Estimated by a model fitted to DFT

According to estimated r²SCAN+rVV10, TiC(100) (Fm-3m) grown on AlO<sub>2</sub>H(100) (Pnma) (remark: this method failed a lab check: work of separation) has a work of separation of 0.44 J/m².

At the estimated r²SCAN+rVV10 level, LiPb(10-11) (R-3m) grown on GeO<sub>2</sub>(100) (P4<sub>2</sub>/mnm) (remark: this method failed a lab check: work of separation) shows a work of separation of 1.2 J/m².

According to estimated r²SCAN+rVV10, Fm-3m Rh2P(100) on Fm-3m TaC(100) has a work of separation of 3.76 J/m².

According to estimated r²SCAN+rVV10, CoSn(0001) (P6/mmm) grown on Al(111) (Fm-3m) has a work of separation of 3.41 J/m².